compound	symmetry	method	result
Zr₃Al₄Ge₆	R-3m, #166	ML-DFT-r2SCAN	direction-averaged coefficient of linear thermal expansion (CLTE) at 300 K 10.2 ppm/°C
Zr₃Pb₃N₈	P-43m, #215	ML-r²SCAN, quasi-harmonic to first order	average linear CTE at 300 K (r2SCAN) 6.9 ppm/°C
In₂Pd₂O₅	P4₂/m, #84	ML-DFT-r2SCAN	direction-averaged coefficient of linear thermal expansion (CLTE) at 300 K 7.5 ppm/°C
La3Rh7B2	R-3m	ML-r²SCAN, quasi-harmonic to first order	average linear CTE at 300 K (r2SCAN) 9.9 ppm/°C